Task: estimate the ML-r2SCAN+rVV10 result for monoclinic Be₂I₃Cl in Cm.
Answer: density-of-states mass of conduction electrons 1.1 m_e

Q: What does ML-r2SCAN+rVV10 give for tetragonal AgPS₃ in P4₂/mnm?
A: The density-of-states mass of conduction electrons is 4 m_e.